# Learned estimates of DFT results for possibly hypothetical materials (not calculations)

1. Ge3B4P (P-43m): ML-DFT-PBEsol shear modulus 89 GPa
2. Ta4Ni2Rh3Ir7 (P-4m2): ML-DFT-r2SCAN shear modulus 159 GPa
3. Mg2NaSiB4 (P-6m2): ML-DFT-r2SCAN shear modulus 59 GPa
4. MgReH9 (Cmcm): ML-DFT-r2SCAN shear modulus 20.0 GPa
5. Zr2Se2Sn3Zn (R-3m): ML-DFT-r2SCAN shear modulus 28.3 GPa
6. C4H10Tc2O10Mg (C2/c): ML-r2SCAN+rVV10 shear modulus 14.2 GPa
7. SnZnBi2 (I4/mmm): ML-DFT-r2SCAN shear modulus 14.2 GPa
8. HfZr2Bi3 (Cmcm): ML-DFT-r2SCAN shear modulus 53 GPa
9. Y2Pd2Bi (P4/mbm): ML-DFT-r2SCAN shear modulus 28.9 GPa
10. YMg8Al10Ga2Pd (Pmn21): ML-DFT-r2SCAN shear modulus 35.6 GPa
11. SrMo2O4 (Fd-3m): ML-r2SCAN+U shear modulus 19.5 GPa
12. HfTiSi4Au2 (I4mm): ML-DFT-r2SCAN shear modulus 72 GPa
13. LiAl7O2N6 (P-3m1): ML-DFT-r2SCAN shear modulus 102 GPa
14. Ca2GaF6 (Pnnm): ML-DFT-r2SCAN shear modulus 20.5 GPa
15. CaCo2AsN (Cmcm): ML-DFT-r2SCAN shear modulus 69 GPa
16. KLa6Zr10Se6Te20 (C2/m): ML-DFT-r2SCAN shear modulus 13.6 GPa